Calculated results with some random noise added

approximate HSE06 run on zircon-type HfSiO4, N on O's site next to Si on Hf's site (remark: N_O–Si_Hf(+5) may not be converged; N_O(+5) may not be converged; the host may rearrange around N_O(+5)) finished: binding energy (positive if they attract) (N_O(+5) + Si_Hf(0) → N_O–Si_Hf(+5)) = 3.18 eV
approximate HSE06 run on 4H-SiC in P63mc, F-on-C substitution with the P_C substitutional defect as its nearest neighbour finished: binding energy (positive if they attract) (F_C(+1) + P_C(+1) → F_C–P_C(+2)) = 0.45 eV
approximate HSE06 run on diamond cubic Si in Fd-3m, Al_Si-S_Si complex finished: thermodynamic charge transition level (+1/0) from the valence band = 0.73 eV
approximate HSE06 run on monoclinic ZrO2, complex of an extra O atom between lattice sites and one Ge atom in place of a host Zr atom at nearest-neighbour separation finished: energy released by the reaction Ge_Zr(0) + O_i(-2) → Ge_Zr–O_i(-2) = 0.78 eV
approximate HSE06 run on α-Al2O3 in R-3c, interstitial O beside a Cl_O substitution (remark: Cl_O–O_i(+5) can rearrange into a lower defect; Cl_O–O_i(+5) has rearranged away from the named sites; Cl_O–O_i(+5) may not be converged) finished: thermodynamic charge transition level (+5/+2) from the valence band = 0.15 eV
approximate HSE06 run on diamond, aluminum atom occupying a carbon site paired with tin at a carbon site finished: binding energy (positive if they attract) (Al_C(+1) + Sn_C(0) → Al_C–Sn_C(+1)) = 3.95 eV
approximate HSE06 run on wurtzite GaN, substitutional Sn on the Ga sublattice next to a N_i interstitial finished: location of ε(+1/0) above the valence band edge = 1.97 eV
approximate HSE06 run on zinc-blende GaAs, nearest-neighbour configuration of Be occupying one Ga site and H at an interstitial site finished: Fermi-level-dependent binding energy at the valence band's top = 1.18 eV
approximate r2SCAN run on BN, He on interstitial sites, q = 0, zinc-blende finished: migration barrier (in all three dimensions) = 2.3 eV
approximate HSE06 run on β-Si3N4, Al on Si's site next to C on Si's site finished: complex binding energy for total charge -2 = 0.39 eV
approximate HSE06 run on monoclinic HfO2, W replacing a Hf atom beside a Si atom occupying a Hf site finished: energy lowering upon pairing, Si_Hf(0) + W_Hf(+2) → Si_Hf–W_Hf(+2) = 1.14 eV
approximate HSE06 run on cubic BAs in F-43m, V_B vacancy (remark: at or just beyond a band edge in HSE06) finished: +1/0 thermodynamic level below the CBM = 2.23 eV
approximate HSE06 run on beta-Ga2O3 in C2/m, Li on Ga's site finished: thermodynamic -1/-2 level above the valence band = 2.37 eV
approximate r2SCAN run on Sc2O3, +3 state of the Fe interstitial, bixbyite, unpaired electrons: 5 finished: energy barrier for diffusion (excluding formation) (in all three dimensions) = 1.49 eV
approximate HSE06 run on Hf0.5Zr0.5O2 in hafnia's polar orthorhombic form, with Hf and Zr in alternate (001) planes, complex of Mg at a Hf site and Ti replacing a Hf atom (remark: the host may rearrange around Mg_Hf–Ti_Hf(+2); the host may rearrange around Mg_Hf–Ti_Hf(+1)) finished: +2/+1 thermodynamic level (from VBM) = 0.45 eV
approximate HSE06 run on 2H-AlN, nearest-neighbor pair of a Sc_Al substitution and substitutional B on the Al sublattice finished: pair binding energy at total charge 0 = 0.31 eV
approximate r2SCAN run on α-quartz SiO2, interstitial Hf atoms in charge state +4 (remark: r2SCAN's barrier changed by +0.37 eV from the smaller supercell to the larger, so it may not be converged in the cell's size) finished: migration barrier (along [0 0 1]) = 1.27 eV
approximate r2SCAN run on InP in F-43m, interstitial Ge diffusion, zinc-blende, charge +2 finished: hopping barrier for long-range diffusion (in all three dimensions) = 0.99 eV
approximate HSE06 run on bixbyite In2O3, Ge on In's site next to W on In's site finished: pair binding energy for a Fermi level at the conduction band's bottom = -0.62 eV
approximate HSE06 run on B3 AlAs, O substituting for As in the first coordination shell of a vacancy left by a missing Al atom (remark: v_Al can rearrange into a lower defect) finished: binding energy for O_As(+1) + v_Al(-1) → O_As–v_Al(0) = 2.06 eV
approximate HSE06 run on cubic Y2O3, Si_Y-V_O complex finished: distance of the +2/+1 level below the conduction band = 1.47 eV
approximate HSE06 run on zinc-blende GaSb, Si_Sb-V_Ga complex (remark: Si_Sb–v_Ga can rearrange into a lower defect) finished: energy of the -1/-2 transition above the valence band top = 0.44 eV
approximate r2SCAN run on LaAlO3 in R-3c, migration of interstitial Li, rhombohedral, charge +1 finished: migration enthalpy (in all three dimensions) = 0.22 eV
approximate HSE06 run on GeO2, +5 state of P interstitial, rutile (remark: r2SCAN's barrier changed by +0.40 eV from the smaller supercell to the larger, so it may not be converged in the cell's size) finished: hopping barrier for long-range diffusion (along [0 0 1]) = 1.95 eV